Machine-learning estimates, not calculations

surrogate HSE06 predicts that the nearest-neighbour configuration of the Cl_C substitutional defect and B on the C sublattice in 3C-SiC has a pair binding energy at total charge +1 of 1.13 eV.

ML-HSE06 gives Ag occupying one Hf site next to Mo at a site normally held by Hf in monoclinic HfO2 (remark: shallow levels aren't counted) a -1/-2 level relative to the VBM of 3.35 eV.

estimated HSE06 gives the Na_Mo-Be_i pair in bulk 2H-MoS2 a reaction energy gain for Na_Mo(-3) + Be_i(+2) → Na_Mo–Be_i(-1) of 3.05 eV.

estimated HSE06 predicts that the Al_Si-F_i pair in orthorhombic Si2N2O has a stabilization energy of the pair in Al_Si(-1) + F_i(0) → Al_Si–F_i(-1) of 0.54 eV.

estimated HSE06 gives the N vacancy paired with an extra, interstitial O atom in beta-Si3N4 (remark: shallow levels aren't counted) a thermodynamic -1/-3 level above the valence band of 4.81 eV.

ML-HSE06 predicts that the Cd_Ga-V_O complex in β-Ga2O3 has a binding energy (positive if they attract) (Cd_Ga(-1) + v_O(0) → Cd_Ga–v_O(-1)) of 0.69 eV.

ML-estimated HSE06 gives Mn on interstitial sites [+1] in ZrO2 in P42/nmc (tetragonal) a kinetic barrier to long-range diffusion of 1.94 eV.

surrogate HSE06 predicts that Hf on the B sublattice immediately neighbouring Be on the B sublattice in zinc-blende BAs has a binding energy associated with Be_B(-1) + Hf_B(+1) → Be_B–Hf_B(0) of 0.51 eV.